These calculated values have been blurred a little, so none is exact.

At the approximate HSE06 level, the energy relative to the main interface site (in place of Si, in the interior of Si) for Mg in place of Ge or Si at the interface of Ge on Si(001) (1.69×10¹⁴ per cm²) is about 0.93 eV.
Modelling Fe migration by the interstitial mechanism in C (Fd-3m, diamond-cubic, charge +1, unpaired electrons: 1) with approximate r²SCAN, one finds that the migration barrier (in all three dimensions) is 1.5 eV.
The approximate r²SCAN prediction for the partition energy (inside In0.25Ga0.75As less inside GaAs) of In0.25Ga0.75As on (001) GaAs with Te substitution for As at the interface (impurity sheet density 1.56×10¹⁴ cm⁻²) is -0.2 eV.
[approximate r²SCAN] The free energy of segregation to grain boundaries for Y in the Ir matrix (T = 450 K) is about -1.6 eV.
In the approximate r2SCAN+rVV10 with HSE06 band edges description of the P4/mbm V3B2(100)/C2/c LuNbO4(110) interface (remark: this method failed a lab check: a barrier's change between two metals on one substrate), the hole barrier is 4.27 eV.
Approximate HSE06 binding energy (positive if they attract) (between neutral defects) for the As_N–Cd_Ga center in wurtzite gallium nitride (remark: As_N–Cd_Ga can rearrange into a lower defect): about 0.43 eV.
The approximate HSE06 result for the binding energy (positive if they attract) (between neutral defects) of the C_N–H_i center in wurtzite gallium nitride is about 3.49 eV.
Result for diffusion of molybdenum-site nickel via molybdenum vacancies in bcc molybdenum (Im-3m), approximate r²SCAN level, activation energy of diffusion: about 4.7 eV.
For the top of the highest hop in which the guest moves of diffusion of tungsten-site palladium via tungsten vacancies in bcc tungsten (Im-3m), approximate r²SCAN yields 0.89 eV.
When Ge on Al's site next to a vacancy of Al in alpha-Al2O3 (R-3c) (remark: Ge_Al–v_Al(+2) can rearrange into a lower defect; the host may rearrange around Ge_Al–v_Al(+2); Ge_Al–v_Al can rearrange into a lower defect; v_Al(+3) can rearrange into a lower defect; the host may rearrange around v_Al(+3); v_Al can rearrange into a lower defect) is treated with approximate HSE06, the binding energy (positive if they attract) (Fermi level at the valence band's top) is about -0.67 eV.
For reference, the approximate HSE06 with spin–orbit coupling hole barrier from the first layer into the second for In0.125Al0.875P/In0.6875Ga0.3125P on a (001) GaAs0.9375Sb0.0625 substrate is about -0.40 eV.
For the La_Zr–H_i center in m-zirconium dioxide, the binding energy (positive if they attract) (Fermi level at the conduction band's bottom) at the approximate HSE06 level of theory is about 0.17 eV.
Estimated vacancy formation energy for diffusion of molybdenum-site rhenium via molybdenum vacancies in bcc molybdenum (Im-3m) (approximate r²SCAN): about 3.50 eV.
The approximate HSE06 prediction for the binding energy (positive if they attract) (between neutral defects) of the Zn_Ga–Li_i center in wurtzite gallium nitride (P63mc) is 3.4 eV.
In the case of the Mg_Si–Si_N center in beta-silicon nitride, the transition level below conduction band (+1/0) from approximate HSE06 is about 2.69 eV.
